* a-SiO2/a-HfO2 interface with Tl–Ta oxide interlayer (cation ratio 75:25): ML-DFT (r2SCAN) (remark: a learned potential made the glass; this method failed a lab check; the HfO2 is largely crystalline) Vt shift -0.969 V
* a-SiO2/a-HfO2 interface with Pb–Ba oxide interlayer (cation ratio 75:25): ML-DFT (r2SCAN) (remark: a learned potential made the glass; this method failed a lab check; the HfO2 is largely crystalline) Vt shift -1.106 V
* amorphous SiO2/HfO2 with a mixed-oxide dipole layer (50% Nb, 50% Ce, 10.9×10¹⁴ cations/cm²): ML-DFT (r2SCAN) (remark: a learned potential made the glass; this method failed a lab check; the HfO2 is largely crystalline) Vt shift -0.432 V
* amorphous SiO2/HfO2 with a mixed-oxide dipole layer (50% Nd, 50% La, 10.9×10¹⁴ cations/cm²): ML-DFT (r2SCAN) (remark: a learned potential made the glass; this method failed a lab check; the HfO2 is largely crystalline) Vt shift -0.621 V
* a-SiO2/a-HfO2 interface with Ce–Ti oxide interlayer (cation ratio 75:25): ML-DFT (r2SCAN) (remark: a learned potential made the glass; this method failed a lab check; the HfO2 is largely crystalline) Vt shift -0.449 V
* amorphous SiO2/HfO2 with an oxide layer of In, at 3.6×10¹⁴ cations/cm²: ML-DFT (r2SCAN) (remark: a learned potential made the glass; this method failed a lab check; the HfO2 is largely crystalline) Vt shift -0.168 V
* a-SiO2/a-HfO2 interface with Ce–P oxide interlayer (cation ratio 50:50): ML-DFT (r2SCAN) (remark: a learned potential made the glass; this method failed a lab check; the HfO2 is largely crystalline) Vt shift -0.584 V
* amorphous SiO2/HfO2 with an oxide layer of 50% Lu and 50% V: ML-DFT (r2SCAN) (remark: a learned potential made the glass; this method failed a lab check; the HfO2 is largely crystalline) Vt shift -0.120 V
* amorphous SiO2/HfO2 with an oxide layer of 75% Te and 25% Sm: ML-DFT (r2SCAN) (remark: a learned potential made the glass; this method failed a lab check; the HfO2 is largely crystalline) Vt shift -0.700 V
* a-SiO2/a-HfO2 interface with Ge–Sm oxide interlayer (cation ratio 75:25): ML-DFT (r2SCAN) (remark: a learned potential made the glass; this method failed a lab check; the HfO2 is largely crystalline) Vt shift -0.169 V
* amorphous SiO2/HfO2 with an oxide layer of 50% Al and 50% Li: ML-DFT (r2SCAN) (remark: a learned potential made the glass; this method failed a lab check; the HfO2 is largely crystalline) Vt shift -0.511 V
* a-SiO2/a-HfO2 interface with In–Be oxide interlayer (cation ratio 75:25): ML-DFT (r2SCAN) (remark: a learned potential made the glass; this method failed a lab check; the HfO2 is largely crystalline) Vt shift -0.110 V